Estimates, from a fitted model

Columns: ML-estimated melting point [K]; ML-estimated polycrystalline bulk modulus [GPa]; ML-estimated formation energy [eV/atom]; ML-estimated highest optical mode frequency [THz]
AgCs2In2NbSe7: 1000, 19.2, -0.89, 8.95
PtBr2: 680, 18.6, -0.32, 7.56
CaErF15Nb2: 770, 32.7, -3.59, 22.2
Br3Sc: 1000, 15.5, -1.99, 8.47
AlCrPt: 1700, 160, -0.61, 9.52
Ca0.94Sr0.06: 980, 17.6, -0.04, 5.21
PdY: 1700, 92, -0.86, 3.84
Mn2S: 1400, 86, -0.52, 11.0
TiCo2In: 1600, 161, -0.35, 7.64
K2Cu3O4 (space group C2/c): 1300, 50, -1.14, 19.5
NaS4Tc: 840, 22.6, -0.65, 14.4
FeGePt (space group Pnma): 1200, 171, -0.31, 7.77
Ag2Lu: 1400, 87, -0.29, 4.69
Tb2Al: 1300, 56, -0.38, 6.73
orthorhombic Ni2Ga0.7Si0.3 (space group Cmcm): 1300, 182, -0.43, 11.2
Te3Y2: 1800, 39.1, -1.61, 5.35
Y2Zn: 1200, 52, -0.30, 4.44
Cl6LaNa3: 850, 22.4, -2.35, 7.48
monoclinic Gd3MnO8 (space group P21/c): 1800, 139, -3.00, 23.0
Ta5Co: 2100, 205, -0.10, 6.75
SrGa2Rh2: 1400, 93, -0.69, 7.60
I6K3Tb: 900, 11.3, -1.67, 4.91
BaCaGeS4: 1500, 36.0, -1.66, 13.1
P2Pd3Te2: 970, 61, -0.42, 11.2